RhTe(101̄0) (P6₃/mmc) deposited on HfGeO₄(112) (I4₁/a)
functional: ML-r2SCAN+rVV10 with HSE06 band edges
remark: this method failed a lab check
n-type Schottky barrier: 3.21 eV

AgInSe2 [I-42d]
functional: ML-DFT (r2SCAN)
high-frequency dielectric constant: 8.5